Surrogate-model predictions for known or invented materials:

compound; space group; functional; result
Sc1 Si1 Zr1; No. 189; ML-DFT (r2SCAN); plasma energy ħω_p 2.32 eV
Ag2 Bi5 Ru1; No. 55; ML-DFT (r2SCAN); plasma energy ħω_p 3.27 eV
Co3 Ga2 Tb1; No. 191; ML-DFT (r2SCAN); plasma energy ħω_p 2.92 eV
Mo7 Ti1; No. 65; ML-DFT (r2SCAN); plasma energy ħω_p 6.72 eV
Cu1 Ni2 Zn9; No. 2; ML-DFT (r2SCAN); plasma energy ħω_p 6.49 eV
Pd14ZnAl; P-6c2; ML-DFT (r2SCAN); plasma energy ħω_p 4.14 eV
Cu1 La1 Mo1 Si2; No. 119; ML-DFT (r2SCAN); plasma energy ħω_p 2.77 eV
Ca2NiSi3; P6/mmm; ML-DFT (r2SCAN); plasma energy ħω_p 3.38 eV
Hf12ZnCo2AgAu2; Pmmm; ML-DFT (r2SCAN); plasma energy ħω_p 2.41 eV
Ga8 Ir1 Pd2; No. 12; ML-DFT (r2SCAN); plasma energy ħω_p 4.71 eV
Ca5 Rh1 Sm2; No. 11; ML-DFT (r2SCAN); plasma energy ħω_p 1.71 eV
As2 Ca1 Ni2; No. 129; ML-DFT (r2SCAN); plasma energy ħω_p 4.14 eV
Mg5Ag2Cr; I4/mcm; ML-DFT (r2SCAN); plasma energy ħω_p 4.33 eV
Sc2CuAs; P63/mmc; ML-r2SCAN, from the Fermi surface; average plasma frequency 2.86 eV
Hf2 Pd3 Zn6; No. 12; ML-DFT (r2SCAN); plasma energy ħω_p 4.02 eV
Cr1 V1 W4; No. 12; ML-DFT (r2SCAN); plasma energy ħω_p 5.86 eV